At the ML-r2SCAN+rVV10 level, NpCuKS₃ (space group Cmcm, orthorhombic) shows a κL,min of 0.53 W/(m·K).